Estimates, from a fitted model

compound | ML-estimated mean atomic volume [Å³]
sodium carbide NaC8 10.57
RbSm2Ag3S5 23.7
YGe0.6Te0.4Br 28.8
rubidium aluminum zinc fluoride RbAlZnF6 13.46
Rb2SiSe3 (C2/m) 33.4
barium tantalum holmium oxide Ba2TaHoO6 15.05
Eu2SbBr (R-3m) 34.7
Sn0.1Ge0.9O2 10.86
scandium molybdenum oxide Sc2MoO6 11.56
Bi2C18F5H2NO2 13.38
PdTiSb 18.35
CoNaSeO4F 12.72
Ti-Al-Sn compound Ti5AlSn3 18.25
lanthanum cerium iodide LaCeI4 37.7
Tl2AlK2P3O11 15.69
CsLuMo2O8 18.19
Li-Pt compound LiPt3 14.13
MnB2Cl8 23.9
Sc3Hf5P8 17.88
HfSiNi 14.60
RbSbO5H4 (P-1) 11.68
SmK3As3P3O15 15.58
Eu5Al3 31.6
AuH2C2NClF3 14.01